Learned estimates of DFT results for known or invented materials:

MnS4Sn (space group P2/m), (10-3)-oriented surface, from the bulk band edges; ML-r2SCAN+rVV10; ionisation energy 6.31 eV
HgCd4S5 (space group R3m), (0001) surface, from the bulk band edges; ML-r2SCAN+rVV10; ionisation energy 5.91 eV
Ag2MgS4Sn (space group I-42m), (001)-oriented surface, from the bulk band edges; ML-r2SCAN meta-GGA; ionisation energy 5.41 eV
AgGaTeS (space group Cc), (010) surface, from the bulk band edges; ML-r2SCAN+rVV10; ionisation energy 5.49 eV